Surrogate-model predictions

[estimated r²SCAN+rVV10] tetragonal Ta₄N₅(001)/orthorhombic Ba₂ZnAs₂(010) junction (remark: this method failed a lab check: work of separation): ideal work of separation (W_sep) = 1.37 J m-2
[estimated r²SCAN+rVV10] orthorhombic Na₂PtO₂(010)/orthorhombic Sr₂Nb₂O₇(010) junction: ideal work of separation (W_sep) = 0.81 J m-2
[estimated r²SCAN+rVV10] TiSi₂(010) [Fddd]/rhombohedral La₄Ti₃O₁₂(0001) junction (remark: this method failed a lab check: work of separation): ideal work of separation (W_sep) = 1.09 J m-2
[estimated r²SCAN+rVV10] Fm-3m CoSi2(111) on P63mc ZnO(0001)B (remark: this method failed a lab check: work of separation): ideal work of separation (W_sep) = 2.39 J m-2